# Neural-network predictions for possibly hypothetical materials (not first-principles results)

Crystal & Space group & Case & Theory & Surface formation energy [J m-2] \\
\hline
Lu4C3 & R-3m & (01-12) surface & ML-r²SCAN & 1.4 \\
La2N3Nb & C2/c, monoclinic & (111)-oriented surface & ML-PBEsol & 1.2 \\
BFe3Lu & Pm-3m, cubic & (111)-oriented surface & ML-r²SCAN & 2.1 \\
ScSiSr & P4/nmm, tetragonal & (001)-oriented surface & ML-r²SCAN+rVV10 & 0.5 \\
Li6MgTe4 & Fd-3m, cubic & (100)-oriented surface & ML-r²SCAN+rVV10 & 0.4 \\
Ca5CoMo4O15 & C2/m & (100) surface & ML-r²SCAN & 1.3 \\
Ba2Rh3Sn & R-3m & (21-34) surface & ML-r²SCAN+rVV10 & 1.0 \\
Cu2K2NpSe4 & C2/m, monoclinic & (010)-oriented surface & ML-r²SCAN+rVV10 & 0.6 \\
Ba8IrO2 & C2/m, monoclinic & (021)-oriented surface & ML-r²SCAN+rVV10 & 0.3 \\
In4Pd3 & Immm, orthorhombic & (001)-oriented surface & ML-r²SCAN & 0.9 \\
AlInN2 & Pmc21, orthorhombic & (110)-oriented surface & ML-r²SCAN+rVV10 & 2.0 \\
Zn(OH)2 & Cm & (100) surface & ML-r²SCAN & 0.5 \\